Output of a DFT surrogate for real and hypothetical materials:

- orthorhombic Na<sub>3</sub>MoN<sub>3</sub> in Pnma, no. 62: ML-r²SCAN shifted to the HSE06 gap birefringence (λ = 589 nm) 0.211
- triclinic CuPdSe<sub>2</sub> in P-1, no. 2: ML-r2SCAN reflectance at a wavelength of 450 nm 39.4 %
- RbCaRhCl6 in P312: ML-r²SCAN+rVV10 shifted to the HSE06 gap estimated E<sub>onset</sub> − E<sub>g</sub> 0.052 eV
- Ba2LaMg in P4mm: ML-r2SCAN minimum plasma frequency 1.00 eV
- tetragonal CoPtWO<sub>6</sub> in P4<sub>2</sub>nm, no. 102, for T = 300 K: ML-r²SCAN+U heat capacity at constant volume (C<sub>v</sub>) 2.83 MJ/(m³ K)
- trigonal Hf<sub>2</sub>Ir<sub>12</sub>Si<sub>7</sub> in P-3, no. 147: ML-r2SCAN resistivity–mean free path product along the best axis 49.4 ×10⁻¹⁶ Ω m²
- orthorhombic Fe<sub>3</sub>P<sub>2</sub>V<sub>2</sub> in Cmmm, no. 65: ML-r2SCAN elastic constant C<sub>66</sub> 104.8 GPa
- RbHf2P3 in P-3m1: ML-r2SCAN ε″ (interband, 1.25 eV) 10.9